Values estimated by a neural network (not simulated directly):

## hexagonal CdSe(112̄0)/LaGaO₃(100) junction
ML-r²SCAN+rVV10 with HSE06 band edges results
valence band step from LaGaO₃ to CdSe: 2.02 eV

## Al2 As1 Sb1 (space group P3m1, No. 156), (101̄0) surface plane
ML-r²SCAN+rVV10 results
surface energy: 0.73 J m⁻²